Surrogate-model predictions

Crystal	Functional	Remark	Separation work [J/m²]
film of Co2B (110) [I4/mcm] on RuAl2 (111) [Fddd]	ML-predicted r2SCAN+rVV10	this method failed a lab check: work of separation	4.1
film of Ru2B3 (10-12) [P63/mmc] on Ca (100) [Fm-3m]	ML-predicted r2SCAN+rVV10	-	2.8